1. GaAs0.5Sb0.5/GaAs0.75Sb0.25 on In0.25Al0.75As(001): ML-HSE06 with spin–orbit coupling (remark: this method failed a lab check) valence band step from GaAs0.75Sb0.25 to GaAs0.5Sb0.5 0.23 eV
2. Ge24PN31 (space group R3m), (01-18) slab: ML-r²SCAN ionisation energy 5.53 eV